Q: What does ML-r²SCAN+rVV10 give for AgHgO in C2/m?
A: The CBM effective mass is 0.52 mₑ.